Estimates, from a fitted model

The ML-estimated static permittivity of MnCoGeO4 is 11.5 at ambient temperature.